Estimates, from a fitted model

Columns: ML-estimated room-temperature thermal conductivity [W/(m K)]; ML-estimated formation enthalpy [eV atom⁻¹]; ML-estimated shear modulus [GPa]; ML-estimated melting point T_m [K]
Si2Ag4SnPtS10 | 0.445 -0.49 14.4 1009
VNiAs | 3.53 -0.46 66 1429
AlSbCl4 | 0.97 -1.31 6.2 440
Na0.02K0.98F | 4.83 -2.95 16.3 1092
La3Fe3PdO11 | 2.95 -2.52 62 1727
ZnSnP0.7As1.3 (I-42d) | 3.25 -0.27 35.5 1073
CrOF | 8.3 -2.65 73 1841
Ca3Al2Cd3As6 | 2.01 -0.79 34.5 1434